Approximate values: calculated results with some random noise added.

If you need the E(+/2+) - E_VBM for H_{i}–V_{Zn} in InGaZnO4 (P2/m, ordered alloy structure) (remark: the host may rearrange around v_Zn–H_i(+2); a lower state of v_Zn–H_i(+2) may be missing; the host may rearrange around v_Zn–H_i(+1)), approximate r2SCAN meta-GGA gives 0.05 eV.
As for Y_{Hf}–Si_{Hf} in HfSiO4 (I4_1/amd), the E(3-/2-) - E_VBM with approximate r2SCAN meta-GGA comes out at about 5.1 eV.
Within the approximate HSE06 hybrid DFT approximation, the E(3+/4+) - E_VBM for V_{C}–V_{C} in 4H-SiC takes the value about 0.1 eV.
The approximate r2SCAN meta-GGA prediction for the E(2-/+) - E_VBM of N_{O}–Lu_{Hf} in m-HfO2 (remark: the host may rearrange around Lu_Hf–N_O(+1)) is about 1.28 eV.
For V_{Al}–Si_{Al} in corundum (Al2O3) (remark: Si_Al–v_Al can rearrange into a lower defect), the E(0/+) - E_VBM at the approximate r2SCAN meta-GGA level of theory is about 0.58 eV.
Property: E(0/+) - E_VBM; system: Zn_{In}–Ti_{In} in bixbyite In2O3; approximate r2SCAN meta-GGA value: 0.6 eV.
For reference, the approximate r2SCAN meta-GGA E(-/0) - E_VBM for N_{O}–Ga_{Al} in theta-Al2O3 is about 1.9 eV.
Modelling Nb on Zr's site next to a vacancy of Zr in monoclinic ZrO2 (P21/c) with approximate PBE0, one finds that the E(4-/3-) - E_VBM is 5.1 eV.
Turning to Mg_{Zr}–Ga_{Zr} in monoclinic ZrO2 (P2_1/c) (remark: the host may rearrange around Ga_Zr–Mg_Zr(-1)), the approximate r2SCAN meta-GGA E(3-/-) - E_VBM amounts to 0.61 eV.
The E(-/+) - E_VBM obtained with approximate r2SCAN meta-GGA for Sn_{Si}–As_{Si} in α-quartz SiO2 (P3_221) (remark: the host may rearrange around As_Si–Sn_Si(-1)) is about 3.0 eV.
Our approximate HSE06 hybrid DFT estimate of the E(0/+) - E_VBM for As on Si's site next to Ti on Si's site in 4H-SiC (P63mc) is about 2.49 eV.
The approximate HSE06 hybrid DFT number for the E(2-/0) - E_VBM of Si on Hf's site next to Si on Hf's site in monoclinic HfO2 (P21/c) is 4.9 eV.
Estimated E(0/+) - E_VBM for Y_{Al}–C_{Al} in alpha-Al2O3 (R-3c) (approximate HSE06 hybrid DFT): about 4.67 eV.
Property: E(-/+) - E_VBM; system: O_{i}–N_{C} in 4H-SiC (P6_3mc); approximate HSE06 hybrid DFT value: 1.9 eV.
The approximate r2SCAN meta-GGA value of the E(-/0) - E_VBM for V_{Se}–O_{Se} in 2H-WSe2 is about 0.6 eV.
The predicted E(-/+) - E_VBM for Ge_{Zr}–Cl_{O} in monoclinic ZrO2 (P2_1/c), using approximate HSE06 hybrid DFT, is about 4.02 eV.
